{"formula": "LaMgB4", "sg": "#191", "xc": "ML-DFT-r2SCAN", "shear modulus [GPa]": 109}
{"formula": "TiB3O6", "sg": "C2/m", "xc": "ML-DFT-r2SCAN", "estimated band gap [eV]": 0.85}
{"formula": "PdW18S35", "sg": "P3m1", "case": "(10-10) surface", "xc": "ML-RPBE", "adsorption energy of O by RPBE [eV]": -0.36}
{"formula": "GaCsP", "sg": "#71", "case": "(0 1 5)-oriented surface", "xc": "ML-RPBE", "adsorption energy of H by RPBE [eV]": 0.06}
{"formula": "ZnMgO2", "sg": "#26", "case": "N_O", "xc": "ML-r²SCAN with HSE06 band edges", "remark": "further charges may be stable", "transition level above valence band (0/-1) [eV]": 2.46}
{"formula": "Zn2CaN2", "sg": "#164", "case": "temp. 300 K", "xc": "ML-DFT-r2SCAN", "isotopically pure lattice thermal conductivity [W/(m K)]": 10.0}
{"formula": "RuAl6Nb2Hf2", "sg": "#225", "xc": "ML-r²SCAN, from the Fermi surface", "mean plasma frequency [eV]": 2.53}
{"formula": "β-In0.5Ga1.5O3/β-Ga2O3 on β-Ga2O3(001)", "xc": "an ML model of a dielectric-dependent hybrid+SOC", "remark": "this method failed a lab check", "electron barrier from the first layer into the second [eV]": 0.34}
{"formula": "NiLa2As2", "sg": "#12", "xc": "ML-DFT-r2SCAN", "estimated band gap [eV]": 0.00}
{"formula": "La3Sc on amorphous ZrO2", "xc": "ML-DFT-r2SCAN", "remark": "a learned potential made the glass; this method failed a lab check", "effective work function [eV]": 3.59}
{"formula": "amorphous zinc tin tungsten oxide (Zn0.48Sn0.37W0.15O1.67)", "xc": "ML-r²SCAN+rVV10", "remark": "a learned potential made the glass", "Young's modulus [GPa]": 97}
{"formula": "Na2Mg(SO4)2·2H2O", "sg": "P-1", "xc": "ML-DFT-r2SCAN", "electronic permittivity": 2.33}